Estimates for ideal, clean interfaces

estimated r2SCAN+rVV10 run on Fm-3m PrH2(110) on P63/m Nb3Se4(10-10) finished: work of separation = 1.42 J/m²
estimated r2SCAN+rVV10 run on cubic Ta(100) with a cubic ScAl3(110) overlayer finished: work of separation = 3.81 J/m²
estimated r2SCAN+rVV10 run on hexagonal Nb4AlC3(0001) with a tetragonal W5Si3(110) overlayer finished: work of separation = 4.59 J/m²
estimated r2SCAN+rVV10 run on hexagonal Ta2GaC(0001) with a cubic TbMg(100) overlayer finished: work of separation = 3.31 J/m²
estimated r2SCAN+rVV10 run on hexagonal YGa2(10-11) with a rhombohedral Y2C(0001) overlayer finished: work of separation = 2.14 J/m²
estimated r2SCAN+rVV10 run on Fm-3m MgSe(100) on I41/amd NbBO4(110) finished: work of separation = 0.45 J/m²
estimated r2SCAN+rVV10 run on tetragonal CuAl2(101) with a hexagonal NbAu2(10-10) overlayer finished: work of separation = 3.56 J/m²
estimated r2SCAN+rVV10 run on Fm-3m VN(100) on R-3m LiCoO2(0001) (remark: this method failed a lab check: work of separation) finished: work of separation = 0.87 J/m²
estimated r2SCAN+rVV10 run on F-43m YNiSb(110) on Fm-3m CaF2(110) finished: work of separation = 0.88 J/m²
estimated r2SCAN+rVV10 run on Pm-3m CsHgF3(100) on P63/mmc GaSe(0001) finished: work of separation = 0.39 J/m²
estimated r2SCAN+rVV10 run on cubic NbN(100) with an orthorhombic NiB(010) overlayer finished: work of separation = 2.06 J/m²
estimated r2SCAN+rVV10 run on orthorhombic BaCeO3(001) with a cubic YRh2(110) overlayer (remark: this method failed a lab check: work of separation) finished: work of separation = 2.01 J/m²